compound; method; remark; reversible work of separation per unit interface area [J m⁻²]
bilayer CrSe2; ML-r2SCAN+rVV10; this method failed a lab check; 0.441
bilayer LuOI2; ML-r2SCAN+rVV10; this method failed a lab check; 0.259
bilayer Cu2Br(OK)3; ML-r2SCAN+rVV10; this method failed a lab check; 0.317
bilayer FeAl2S4; ML-r2SCAN+rVV10; this method failed a lab check; 0.265
bilayer Ta2AgS4; ML-r2SCAN+rVV10; this method failed a lab check; 0.404
bilayer FeCl2; ML-r2SCAN+rVV10; this method failed a lab check; 0.207
bilayer AsSbSe3; ML-r2SCAN+rVV10; this method failed a lab check; 0.309
bilayer CdB4O2H4Cl2; ML-r2SCAN+rVV10; this method failed a lab check; 0.221
bilayer VP2Te7; ML-r2SCAN+rVV10; this method failed a lab check; 0.302
bilayer CaPSe3; ML-r2SCAN+rVV10; this method failed a lab check; 0.215
bilayer CdBr2; ML-r2SCAN+rVV10; this method failed a lab check; 0.185
bilayer Pd(OH)2; ML-r2SCAN+rVV10; this method failed a lab check; 0.729
CdCl2 homobilayer (parent space group 166); ML-r2SCAN+rVV10; this method failed a lab check; 0.181
bilayer SnO2; ML-r2SCAN+rVV10; this method failed a lab check; 0.380
bilayer TiO3; ML-r2SCAN+rVV10; this method failed a lab check; 0.403
bilayer Mo6CoTe6; ML-r2SCAN+rVV10; this method failed a lab check; 0.345